Surrogate-model predictions

{"compound": "cubic CoAl(100)/zinc-blende ZnTe(100) interface", "method": "estimated r²SCAN+rVV10", "remark": "this method failed a lab check: work of separation", "work of separation (WoS) [J/m2]": 2.7}
{"compound": "tetragonal CoSn2(110)/rhombohedral BaGeF6(11-20) interface", "method": "estimated r²SCAN+rVV10", "remark": "this method failed a lab check: work of separation", "work of separation (WoS) [J/m2]": 0.3}
{"compound": "L21 Co2FeAl(110)/face-centered cubic Ag(111) interface", "method": "estimated r²SCAN+rVV10", "work of separation (WoS) [J/m2]": 2.8}
{"compound": "rhombohedral RbTbSe2(10-11)/cubic ZnSe(110) interface", "method": "estimated r²SCAN+rVV10", "work of separation (WoS) [J/m2]": 0.3}
{"compound": "Pnnm PtGe2(010) on Pm-3m ScPt3(100)", "method": "estimated r²SCAN+rVV10", "work of separation (WoS) [J/m2]": 3.3}
{"compound": "R-3c GaBO3(10-11) on Fm-3m Mg2Sn(110)", "method": "estimated r²SCAN+rVV10", "work of separation (WoS) [J/m2]": 1.4}
{"compound": "tetragonal TaAs(103)/cubic Rb2O(111) interface", "method": "estimated r²SCAN+rVV10", "remark": "this method failed a lab check: work of separation", "work of separation (WoS) [J/m2]": 0.5}
{"compound": "film of Hf(0001) on Sr-terminated SrHfO3(101)", "method": "estimated r²SCAN+rVV10", "remark": "this method failed a lab check: a work of adhesion's change between two substrates", "interfacial cleavage energy [J/m2]": 1.4}
{"compound": "L12 CuAu3(100)/cubic GaN(100) interface", "method": "estimated r²SCAN+rVV10", "remark": "this method failed a lab check: work of separation", "work of separation (WoS) [J/m2]": 3.1}
{"compound": "Cu3Au(111) on VN(001) (rock salt structure)", "method": "estimated r²SCAN+rVV10", "remark": "this method has passed no lab check, and failed one on pairs that react", "interfacial cleavage energy [J/m2]": 1.7}
{"compound": "tetragonal TaTe4(100)/cubic ScPt3(110) interface", "method": "estimated r²SCAN+rVV10", "work of separation (WoS) [J/m2]": 1.9}
{"compound": "hexagonal GaN(10-10)/chalcopyrite MgGeAs2(100) interface", "method": "estimated r²SCAN+rVV10", "work of separation (WoS) [J/m2]": 1.5}
{"compound": "cubic ZrRh3(111)/monoclinic Pt3Si(11-1) interface", "method": "estimated r²SCAN+rVV10", "work of separation (WoS) [J/m2]": 4.6}
{"compound": "tetragonal CuAu(001)/orthorhombic Zn2SnO4(010) [spinel (110)] interface", "method": "estimated r²SCAN+rVV10", "remark": "this method failed a lab check: work of separation", "work of separation (WoS) [J/m2]": 2.5}
{"compound": "monoclinic Nb2O5(001)/hexagonal AlN(10-10) interface", "method": "estimated r²SCAN+rVV10", "work of separation (WoS) [J/m2]": 1.6}
{"compound": "orthorhombic Mo2C(010)/tetragonal MnIr(110) interface", "method": "estimated r²SCAN+rVV10", "work of separation (WoS) [J/m2]": 4.4}